Estimates for ideal, clean interfaces

{"compound": "P63/mmc Ru2B3(10-12) on Fm-3m Yb(111)", "method": "ML-estimated r²SCAN+rVV10", "work of separation [J m-2]": 3.24}
{"compound": "CsCl-type YbIn (100) with a cubic LaNi2 (110) overlayer", "method": "ML-estimated r²SCAN+rVV10", "work of separation [J m-2]": 2.53}
{"compound": "Pd(001) on BaO-ended BaSnO3(001) (cubic perovskite structure)", "method": "ML-estimated r²SCAN+rVV10", "remark": "this method failed a lab check: a work of adhesion's change between two substrates", "work of separation [J m-2]": 1.01}
{"compound": "WC-type ZrTe (10-11) with a hexagonal PdTe (0001) overlayer", "method": "ML-estimated r²SCAN+rVV10", "work of separation [J m-2]": 2.5}
{"compound": "cubic SrCl2 (110) with an orthorhombic Ag2BaSnS4 (001) overlayer", "method": "ML-estimated r²SCAN+rVV10", "work of separation [J m-2]": 0.52}
{"compound": "Pm-3m LaCd(110) on Fd-3m LaRh2(100)", "method": "ML-estimated r²SCAN+rVV10", "work of separation [J m-2]": 2.82}
{"compound": "Pm-3m CoGa(111) on P6/mmm SrPd5(0001)", "method": "ML-estimated r²SCAN+rVV10", "work of separation [J m-2]": 3.84}
{"compound": "F-43m NiMnSb(100) on I4/mmm SnF4(001)", "method": "ML-estimated r²SCAN+rVV10", "remark": "this method failed a lab check: work of separation", "work of separation [J m-2]": 1.52}